Output of a DFT surrogate for real and hypothetical materials:

[ML-r2SCAN meta-GGA] Ba₁₀Ca₃₀Ir₃N₂ (space group Fm3̄m): bulk resistivity at room temperature = 67 μΩ-cm
[ML-r2SCAN meta-GGA] Mg₄Rh₇Sb₆ (space group Im3̄m): bulk resistivity at room temperature = 54 μΩ-cm
[ML-DFT (PBEsol)] Ca₃Mn₁₈Si₇B₆ (space group Immm): bulk resistivity at room temperature = 134 μΩ-cm
[ML-r2SCAN meta-GGA] Ac₃V₂C₆ (space group Amm2): bulk resistivity at room temperature = 107 μΩ-cm
[ML-r2SCAN meta-GGA] Nb₂Ni₂Si₃ (space group Cmcm): bulk resistivity at room temperature = 53 μΩ-cm
[ML-r2SCAN meta-GGA] Rh₂AlSi₂ (space group P4/mbm): bulk resistivity at room temperature = 24 μΩ-cm
[ML-r2SCAN meta-GGA] Ta₂V₃Ge (space group P6₃/mmc): bulk resistivity at room temperature = 82 μΩ-cm
[ML-r2SCAN meta-GGA] Ag₄Te₃Se (space group Cmmm): bulk resistivity at room temperature = 52 μΩ-cm
[ML-r2SCAN meta-GGA] Li₁₃Al₂Si₅ (space group Ibam): bulk resistivity at room temperature = 38 μΩ-cm
[ML-PBEsol+SOC] ZrTiN₂ (space group P4/mmm): bulk resistivity at room temperature = 19 μΩ-cm
[ML-r2SCAN meta-GGA] MgGaAg₅Pd₈Au₄ (space group P3̄): bulk resistivity at room temperature = 6 μΩ-cm
[ML-DFT (PBEsol)] La₁₂ThAl₃N₆ (space group P4/mmm): bulk resistivity at room temperature = 69 μΩ-cm